Values estimated by a neural network for real and hypothetical materials.

Within ML-r2SCAN+U shifted to the HSE06 gap, Ni$_2$Co$_3$O$_8$ (P6$_3$mc) is found to have an ordinary refractive index at 589 nm of 4.0.
Within ML-r2SCAN+rVV10 shifted to the HSE06 gap, BaP (P-62m) is found to have an ordinary refractive index at 589 nm of 2.9.
AgGdS$_2$ (R-3m) was studied in ML-r2SCAN+rVV10 shifted to the HSE06 gap, where its ordinary refractive index at 589 nm equals 2.7.
CsLiZnO2 (I-4m2) was studied in ML-r2SCAN+rVV10 shifted to the HSE06 gap, where its ordinary refractive index at 589 nm equals 1.9.